Estimates only: a machine-learned model predicted what each named method would give, and no value below is a calculation or measurement. Some random noise has been added.

Note on a complex of the Al adatom and an adsorbed Mn atom at nearest-neighbour separation in monolayer WSe2: pair dissociation energy (energy needed to split the neutral pair into isolated neutral defects) with ML-HSE06 is 2.60 eV.
The table lists the ML-HSE06 defect binding energy (pair and separate parts all uncharged, positive means bound) for one C atom in an interstitial position directly beside the Ti_i defect in 3C-SiC as about 2.0 eV.
Note that the ML-HSE06 trapping energy (energy released when the neutral cluster binds one more neutral interstitial) for the H interstitial attached to a dopant-vacancy complex of composition Ga2V in germanium is 1.98 eV.
ML-r2SCAN puts the work of adhesion (energy per area to part the interface into relaxed surfaces, leaving the impurity where the energy is lower) for a layer of Ti(0001) on a substrate of LaScO3(010) (orthorhombic perovskite structure) with O at 13.2 atoms per nm² sandwiched between them (remark: not checked against measurements) at 1.8 J/m2.
Estimated work of separation (relaxed separated slabs minus the joined interface, per unit area, with the impurity on its preferred side) for W(110)/Ta2C(01-11) (anti-CdI2 structure) with O at a dose of 8.0e14 cm^-2 between film and substrate (remark: not checked against measurements) (ML-r2SCAN): about 2.2 J/m².
Applied to TiSi2(111) (C49 structure) coated with TiN(001), with 4.4 atoms of H per square nanometre at the boundary (remark: this method has passed no lab check, and failed one on pairs that react), ML-r2SCAN+rVV10 gives the relaxed adhesion energy (work per area to split the interface, minimized over which surface keeps the impurity) as about 0.95 J/m².
Result for the Sb-on-Si substitution at an interface site in the VGe2/SiGe(110) stack (remark: an idealized interface), ML-r2SCAN level, interface segregation energy: -0.98 eV.
Next is interstitial S with the Br_Ge substitutional defect as its nearest neighbour in Ge, where ML-HSE06 puts the pair stabilization energy (energy saved by combining two neutral defects into a neutral complex) at about 1.9 eV.
